Neural-network predictions for real and hypothetical materials (not simulated directly):

[an ML model of the study of adsorption in HSE06+D4 (starting from r2SCAN's structures)] fcc arsenic(110) slab: ΔE_ads(CO) at the HSE06-D4 level = -0.2 eV
[ML-r2SCANh] cubic Sr6PbO8 [Fm-3m]: electronic contribution to the dielectric constant = 3.4
[ML-r2SCAN] monoclinic Nb12MoO33 [C2]: static k value = 41
[ML-r2SCAN+rVV10 with HSE06 band edges] Ga2Te5(101) [I4/m]/TiO2(110) [P4_2/mnm] heterojunction: valence-band offset (Ga2Te5 minus TiO2) = 2.7 eV